Crystal & Functional & Remark & Ideal work of separation with unrelaxed surfaces [J/m²] \\
\hline
Pt3Ti on amorphous HfSiO4 & ML-DFT (r2SCAN) & a learned potential made the glass & 1.17 \\
VHf on amorphous Al2O3 & ML-DFT (r2SCAN) & a learned potential made the glass & 3.79 \\
crystalline Ir3Cu–a-Al2O3 interface, with 2 O/nm² at the interface & ML-DFT (r2SCAN) & a learned potential made the glass & 1.39 \\
crystalline HfTiC2–a-ZrO2 interface, with 4.5 O/nm² at the interface & ML-DFT (r2SCAN) & a learned potential made the glass & 4.36 \\
largely disordered Al3Ir–a-HfO2 interface, with 4.5 O/nm² at the interface & ML-DFT (r2SCAN) & a learned potential made the glass & 3.51 \\
crystalline W3AlN4–a-Al2O3 interface & ML-DFT (r2SCAN) & a learned potential made the glass & 1.80 \\
crystalline Hf3TiC4–a-ZrO2 interface, with 7 O/nm² at the interface & ML-DFT (r2SCAN) & a learned potential made the glass & 3.23 \\
W3Al–a-HfSiO4 interface, with 4.5 O/nm² at the interface & ML-DFT (r2SCAN) & a learned potential made the glass & 1.73 \\
crystalline Hf on amorphous SiO2 & ML-DFT (r2SCAN) & a learned potential made the glass & 3.34 \\
largely disordered PtY–a-ZrO2 interface & ML-DFT (r2SCAN) & a learned potential made the glass & 4.14 \\
NiRh–a-HfO2 interface, with 7 O/nm² at the interface & ML-DFT (r2SCAN) & a learned potential made the glass & 2.20 \\
V3Fe–a-Al2O3 interface, with 4.5 O/nm² at the interface & ML-DFT (r2SCAN) & a learned potential made the glass & 2.41 \\